crystal & space group & theory & estimated VBM–CBM gap [eV] \\
\hline
Co₂GaO₄ & I4₁md, No. 109 & ML-HSE06 & 2.7 \\
Bi14O20(SO4) & P1 & ML-HSE06 & 3.8 \\
LiCsSb & I4/mmm, No. 139 & ML-HSE06 & 0.4 \\
GaTiBr4 & C2/m & ML-HSE06 & 1.4 \\